1. a-SiO2/a-HfO2 interface with Mo–Mg oxide interlayer (cation ratio 50:50): ML-r2SCAN (remark: a learned potential made the glass; this method failed a lab check; the HfO2 is largely crystalline) threshold voltage shift -0.24 V
2. Ag3As2Na3 (P-4): ML-r2SCAN and r2SCAN+rVV10 static dielectric constant 18
3. SiC(110) (F-43m) with a D0a Cu3Al(021) overlayer: ML-r2SCAN+rVV10 with HSE06 band edges (remark: this method failed a lab check) φ_Bn 0.6 eV
4. CdO4Sc5 (I4/m), V_{O} migration, path: the easiest: ML-r2SCAN on a learned potential's paths diffusion energy barrier 2.5 eV
5. Br2Cu3O6Te2 (C2/m): ML-r2SCAN+rVV10 m_h* 2.4 m0
6. C6DyLaN6 (10-10) surface (P63/mmc), from the bulk band edges: ML-HSE06 (remark: 4f levels left out) VBM depth below vacuum 8.3 eV
7. La2Ga6Ni3Ir6 (P-31m): ML-r2SCAN enthalpy of formation -0.6 eV atom⁻¹
8. LiTh2S3 (P-3m1): ML-r2SCAN estimated E_gap 0.0 eV
9. AlAs/Zn0.5625Mg0.4375S0.125Se0.875 on CdSe(001): ML-HSE06 with spin–orbit coupling (remark: this method failed a lab check) E_c(Zn0.5625Mg0.4375S0.125Se0.875) - E_c(AlAs) 0.0 eV
10. Zr4Se6(SeH)4·H2Se (Cc): ML-DD-r2SCANH with spin-orbit coupling estimated E_gap 2.0 eV
11. amorphous Ga20Ge9Si5Se66: an ML model of a learned potential density 4.2 g/cc
12. PbTe2 (Cmcm), (001) surface: ML-r2SCAN+rVV10 vacuum work function 4.7 eV
13. Au5Sn contact to 6H-SiC(000-1): ML-r2SCAN interfacial energy σ 1.1 J/m^2
14. TiB2 on GaP(110): ML-r2SCAN interfacial energy σ 1.9 J/m^2
15. MnMo5Ta6 (Immm): ML-r2SCAN estimated E_gap 0.0 eV
16. Fe4Rh2Pd5 (C2/m): ML-r2SCAN estimated E_gap 0.0 eV
17. RbFe2O3 (P21/m): ML-r2SCAN+U estimated E_gap 1.6 eV
18. Ta4Mn5VW (Pmmm), (110) surface: ML-r2SCAN vacuum work function 4.5 eV
19. O9Se2V2 (P21/c), Mo_{V} center, at the allowed chemical potentials that minimize its formation energy: ML-r2SCAN+rVV10 with HSE06 band edges (remark: further charges may be stable) formation energy for E_F in the middle of the band gap -0.7 eV
20. monolayer ZrS2 on Co(0001): ML-r2SCAN+rVV10 with HSE06 band edges (remark: this method failed a lab check) φ_Bn 0.4 eV
21. S3SrTe (Pnma): ML-r2SCAN+rVV10 m_h* 1.0 m0
22. La(111) on Sc2Si2O7(110) (thortveitite structure): ML-r2SCAN+rVV10 with HSE06 band edges φ_Bn 1.2 eV
23. ZnS0.625Se0.375/Zn0.5625Mg0.4375S0.625Se0.375 on GaAs(001): ML-HSE06 with spin–orbit coupling (remark: this method failed a lab check) E_c(Zn0.5625Mg0.4375S0.625Se0.375) - E_c(ZnS0.625Se0.375) 0.1 eV
24. largely disordered Sr on amorphous Al2O3: ML-r2SCAN (remark: a learned potential made the glass) unrelaxed work of separation 2.9 J/m^2